At the ML-r2SCAN+rVV10 level, amorphous In51Ga32Zn17 oxide (remark: a learned potential made the glass) shows a ρ of 6.2 g/cm3.
At the ML-r²SCAN level, TiFeB2O6 [C2/c, #15] (remark: without LO-TO splitting) shows a top zone-centre optical mode of 1169 cm⁻¹.
According to ML-r2SCAN+rVV10, CuPd(110) on In2O3(01−12) (corundum structure) (remark: this method failed a lab check) has an interface separation energy of 1.8 J/m^2.
At the ML model of a dielectric-dependent hybrid + spin-orbit coupling level, the β-Al1.25In0.25Ga0.5O3/β-Al0.75In0.25GaO3 interface grown on β-Ga2O3(−201) (remark: this method failed a lab check) shows a CBO (β-Al0.75In0.25GaO3 relative to β-Al1.25In0.25Ga0.5O3) of -0.3 eV.
At the ML-r²SCAN level, Na and Cu on each other's sites in NaCa2CuS3 [R3m] (charge: 0) shows a site-exchange energy for two neighboring atoms of 0.9 eV.
According to ML-r²SCAN, TcMn4C3 [P63/mmc, #194] has an elastic shear modulus of 132 GPa.
According to ML-r²SCAN, the (21-30) surface plane of Co3Zr [P63/mmc, #194] has a work function Φ of 4.0 eV.
According to ML-r2SCAN with HSE06 band edges, YS on In2AsP(001) (remark: this method failed a lab check) has an E_c − E_F at the interface of -0.1 eV.